Rough figures, taken from calculations and perturbed at random

A C-on-O substitution in A-type La2O3 was studied in approximate HSE06 (remark: the host may rearrange around C_O(+2)), where its transition level (2+/0) below E_c equals 2.53 eV.
A complex of a Si-on-Al substitution and a vacancy on the Al sublattice in theta-Al2O3 was studied in approximate HSE06 (remark: the host may rearrange around Si_Al–v_Al(+2); the host may rearrange around Si_Al–v_Al(+1)), where its double donor level (2+/+) below E_c equals 6.48 eV.